Co1 F6 Sr2 (P2$_{1}$/c, monoclinic) | ML-r2SCAN+U | estimated band gap volume deformation potential: 0.58 eV